Surrogate-model predictions

estimated r2SCAN+rVV10 predicts that Cr3C2 (001) grown on TiGe2 (111) has a work of separation of 3.31 J/m². estimated r2SCAN+rVV10 predicts that Tm (10-10) grown on HoHg (110) has a work of separation of 2.28 J/m².